Learned estimates of DFT results for known or invented materials (not calculations):

* LaGa₂/InGaAs₂(110) Schottky junction: ML-r²SCAN with HSE06 band edges (remark: this method failed a lab check) Schottky barrier height for electrons -0.18 eV
* BaLiSb in P6₃/mmc, V_Sb center: ML-HSE06 (remark: further charges may be stable) (0/1-) CTL above the VBM 1.55 eV
* AgLaSc in P6̄2m, V_Ag× center, Ag-rich: ML-r2SCAN ΔEf 1.23 eV
* H3P7O9 in P-1, neutral P vacancy, P-rich: ML-r2SCAN ΔEf 1.76 eV
* LaHfZn4FeCo in Cmcm, neutral La vacancy, La-rich: ML-r2SCAN ΔEf 3.20 eV
* La₈P₂Sb₂Se₅Y₃ in Cm: ML-r²SCAN+rVV10 unscreened plasma frequency 2.90 eV
* Ge₃NaTe₄Th₂ in P6₃/mmc: ML-r2SCAN shear modulus μ 14.2 GPa
* Ag₂BiTi in Fm3̄m, Bi_Ti–Ti_Bi double antisite, charge: 0: ML-r2SCAN antisite pair formation energy (nearby sites) 1.19 eV